Surrogate-model predictions

{"compound": "monoclinic HfO2", "space_group": "P21/c", "system": "Ag on Hf's site next to a vacancy of O", "method": "estimated HSE06", "binding energy associated with Ag_Hf(-3) + v_O(0) → Ag_Hf–v_O(-3) [eV]": 1.36}